Machine-learning estimates, not calculations

| Compound | Functional | Remark | Work of separation [J/m²] |
|---|---|---|---|
| cubic TaN(100)/orthorhombic NbB(010) | ML-predicted r2SCAN+rVV10 | - | 3.27 |
| Pt3Sn(111) on a N-terminated Ta2N(0001) (ε-Fe2N structure) substrate | ML-predicted r2SCAN+rVV10 | this method has passed no lab check, and failed one on pairs that react | 2.32 |
| delafossite PtCoO2(11-20)/hexagonal Sm(0001) | ML-predicted r2SCAN+rVV10 | - | 4.49 |
| Cmcm ZrSi2(021) on P63/mmc Lu(10-10) | ML-predicted r2SCAN+rVV10 | - | 3.47 |
| hexagonal WC(11-20)/hexagonal NbSi2(0001) | ML-predicted r2SCAN+rVV10 | - | 4.35 |
| cubic HfRu(110)/rhombohedral RbTmS2(10-14) | ML-predicted r2SCAN+rVV10 | this method failed a lab check: work of separation | 1.55 |
| hexagonal WSe2(0001)/β-PbF2(111) | ML-predicted r2SCAN+rVV10 | - | 0.29 |
| Fm-3m TiN(100) on Fdd2 Sr3P4(100) | ML-predicted r2SCAN+rVV10 | this method failed a lab check: work of separation | 0.78 |
| antiperovskite Ti3InN(100)/cubic Ir3Ge7(100) | ML-predicted r2SCAN+rVV10 | - | 3.18 |
| trigonal Zr5Te6(11-20)/CsCl-type HoHg(110) | ML-predicted r2SCAN+rVV10 | - | 1.73 |
| hexagonal ScB2(11-20)/cubic HfW2(100) | ML-predicted r2SCAN+rVV10 | - | 5.49 |
| pyroxene-type BiGaO3(100)/monoclinic ScNbO4(010) | ML-predicted r2SCAN+rVV10 | - | 1.42 |